ML-DFT-r2SCAN predicts that glassy Ga$_2$O$_3$-SiO$_2$-WO$_3$-In$_2$O$_3$ (molar ratio 28.2:41.6:24.2:6) (remark: a learned potential made the glass) has a zero-frequency dielectric constant of 7.7.

ML-DFT-r2SCAN gives glassy SiO$_2$-B$_2$O$_3$-GeO$_2$ (molar ratio 67:11.7:21.2) (remark: a learned potential made the glass) a zero-frequency dielectric constant of 4.02.